HgCr2(As2O7)2 in P-6, #174
functional: ML-r2SCAN+U
predicted minimum direct band gap: 1.9 eV

Ni3As in Fm-3m
functional: ML-r²SCAN
Im ε_inter at ħω = 5 eV: 7.8

CdZn3Be4Se8 in P-42m, #111
functional: ML-r²SCAN
crystal binding energy relative to isolated atoms: 3.4 eV/atom

CrFe3Pd12 in P4/mmm
functional: ML-r²SCAN
ε″(633 nm): 28

Y2Pd4Ga3 in Cmce
functional: ML-r²SCAN
electronic density of states at the Fermi level N(EF): 0.51 per eV per atom

Mg2IrSn2 in C2/m, #12
functional: ML-r²SCAN
spin-orbit-corrected cohesive energy E_coh: 3.5 eV/atom

Pt5W4Pd in P4/mmm
functional: ML-r²SCAN
Im ε_inter at ħω = 3 eV: 20

Sr2Pd4GaSi3 in P-4m2
functional: ML-r²SCAN
minimum unscreened plasma energy over polarizations: 3.8 eV